Learned estimates of DFT results for possibly hypothetical materials:

crystal & symmetry & theory & first (lowest) plasmon energy [eV] \\
\hline
Sn$_{3}$ZnAu$_{4}$La$_{2}$ & P-4m2 & ML-DFT-r2SCAN & 12.1 \\
BiNbNdO & P4/nmm & ML-DFT-r2SCAN & 13.8 \\
Sc4Pd2Pt7Rh7 & C2/m & ML-DFT-r2SCAN & 12.2 \\
Ga$_{4}$Pd$_{3}$La & P4/mmm & ML-DFT-r2SCAN & 13.2 \\
IrZn$_{2}$Au$_{4}$Mg & R-3m & ML-DFT-r2SCAN & 12.4 \\
Sr$_{2}$Co$_{3}$Si$_{3}$GeRh & Fddd & ML-DFT-r2SCAN & 15.3 \\
Mg$_{8}$BaCu$_{8}$ & P-4m2 & ML-DFT-r2SCAN & 10.4 \\
Bi$_{6}$Co$_{7}$Ca$_{4}$ & Im-3m & ML-DFT-r2SCAN & 14.4 \\